{"compound": "Zn3S2Cl2", "space_group": "I213", "method": "ML-r2SCAN+rVV10", "splitting of the top two valence bands [eV]": 0.00}
{"compound": "SrCdW2O8", "space_group": "No. 49", "method": "ML-HSE06 hybrid DFT", "refractive index": 1.9}